Estimates for ideal, clean interfaces

molybdenum disilicide (110) (molybdenum disilicide type)–beryllium(0001) interface
functional: ML-estimated r2SCAN+rVV10
remark: this method has passed no lab check, and failed one on pairs that react
separation work: 2.81 J m⁻²